Sc2Ta5Sn4PdW in P2 | ML-r2SCAN | luminous transmittance of a 10 nm thick film 22.4 %
La₄GeSbBi₂ in P2/m | ML-r2SCAN+rVV10 | luminous transmittance of a 10 nm thick film 44.6 %
LaTh₂Ru₃ in P2/c | ML-r2SCAN | luminous transmittance of a 10 nm thick film 18.5 %
LiFeIn₅ in R-3m | ML-r2SCAN | luminous transmittance of a 10 nm thick film 13.3 %
HfInGa₂Sn₂Bi₂ in P3m1 | ML-r2SCAN | luminous transmittance of a 10 nm thick film 13.7 %
Co3Pt in P-1 | ML-r2SCAN | luminous transmittance of a 10 nm thick film 16.8 %
La₁₂Fe₆Zn in Immm | ML-r2SCAN | luminous transmittance of a 10 nm thick film 22.5 %
PtCuAl in P4/nmm | ML-r2SCAN | luminous transmittance of a 10 nm thick film 32.7 %
AuAl₄Ge in P-6 | ML-r2SCAN | luminous transmittance of a 10 nm thick film 9.9 %
Mg₂ZrAl₄Sn in Cc | ML-r2SCAN | luminous transmittance of a 10 nm thick film 11.9 %
Ca2Mg4AlSn3 in P-4m2 | ML-r2SCAN | luminous transmittance of a 10 nm thick film 19.3 %
ScMgPtCu in F-43m | ML-r2SCAN | luminous transmittance of a 10 nm thick film 54.0 %
Ba₈Pd₃Pt in R-3m | ML-r2SCAN+rVV10 | luminous transmittance of a 10 nm thick film 51.4 %
Ba3CaAg2 in P4/mmm | ML-r2SCAN | luminous transmittance of a 10 nm thick film 50.8 %
Ti7Ni4SiB12 in Pmmm | ML-r2SCAN | luminous transmittance of a 10 nm thick film 23.9 %
Nb₄AlC₂ in Cmcm | ML-r2SCAN | luminous transmittance of a 10 nm thick film 22.4 %